Rough figures, taken from calculations and perturbed at random.

Within the approximate r2SCAN meta-GGA approximation, the ΔE_seg (In0.25Ga0.75N bulk → interface) for Se replacing N at the interface between In0.25Ga0.75N and the GaN(0001) substrate (0.95×10¹⁴ cm⁻²) takes the value -0.21 eV.
For the (C_{Si} + Hf_{Si}) complex in beta-trisilicon tetranitride (P6_3/m, No. 176), approximate HSE06 hybrid DFT gives the (2−/3−) CTL below the CBM as 0.89 eV.
Estimated (1−/2−) CTL above the VBM for the (S_{As} + V_{Ga}) complex in ZB gallium monoarsenide (approximate r2SCAN meta-GGA): 0.59 eV.
If approximate HSE06 hybrid DFT is used for the (F_{O} + N_{O}) complex in zircon (ZrSiO4), the resulting binding energy (neutral defects, isolated defects minus complex) is about 3.96 eV.
For the ΔE_seg (In0.5Al0.5P bulk → interface) for Te replacing P at the interface between In0.5Al0.5P and the In0.5Ga0.5P(001) substrate (1.55×10¹⁴ cm⁻²), the approximate HSE06 hybrid DFT value is -0.1 eV.
Within approximate r2SCAN+rVV10 with HSE06 band edges, the ΔE_c (In2Se3-tet relative to arsenene) for the 2D heterostructure In2Se3-tet/arsenene comes to about -0.29 eV.
[approximate r2SCAN meta-GGA] The migration energy in the (0 0 1) plane for Sb hopping between interstitial positions in wurtzite gallium mononitride (q = -1) (remark: In r2SCAN a form with the displaced host atom further from the guest, or the host further rearranged, lies up to 0.3 eV below the lowest compact form) is 1.96 eV.
The approximate r2SCAN+rVV10 with HSE06 band edges number for the ΔE_v (Cu3NbS4 relative to GdGaO3) of perovskite GdGaO3(001) with a cubic Cu3NbS4(110) overlayer (remark: 4f levels left out) is about 2.14 eV.
At the approximate r2SCAN+rVV10 level, the work of interfacial separation for P21/m PbTi3O7(001) on Cmcm AgCuS(001) is about 0.7 J/m^2.
This section concerns the (V_{Zn} + V_{Zn}) complex in zincblende zinc telluride (remark: v_Zn–v_Zn can rearrange into a lower defect), whose lowest obtained energy ΔE_min at 6.11 Å defect spacing and charge -4, measured from the closest-pair configuration in approximate r2SCAN meta-GGA is -0.54 eV.
The value we adopt for the approximate HSE06 hybrid DFT energy at the In site in bulk In0.5Al0.5As relative to the main interface site of Si in place of Al, Ga or In at the interface of In0.5Al0.5As on In0.5Ga0.5As(001) (1.44×10¹⁴ per cm²) is 0.2 eV.
The energy at the top of the highest solute-atom jump for vacancy-assisted diffusion of substitutional Mg on Ti sites in rocksalt titanium(IV) carbide (remark: The search reached its limit of time before it had tried every likely hop, so a lower path is likelier than usual; In r2SCAN the search met a form with two or more host atoms on other elements' sites, 3.7 eV under the path's top; The C atoms round a vacancy of Ti can bond to each other in many ways, of which a search meets only some), according to approximate r2SCAN meta-GGA, is about 5.07 eV.
Checked the approximate HSE06 hybrid DFT segregation energy from bulk Si for Be in place of Ge or Si at the interface of Si0.5Ge0.5 on Si(111) (1.95×10¹⁴ per cm²) (remark: the alloy is an ordered stand-in) and got about -0.65 eV.
The approximate r2SCAN meta-GGA segregation energy at the most favourable site for silver containing dissolved germanium at 700 kelvin is about -0.5 eV.
